Estimated by a model fitted to DFT

compound	functional	work of separation [J/m²]
film of cubic LaMg$_{2}$(100) on hexagonal LaGa$_{2}$(10-12)	ML-r2SCAN+rVV10	2.07
film of B2 TiTc(111) on hexagonal YCu$_{5}$(0001)	ML-r2SCAN+rVV10	3.47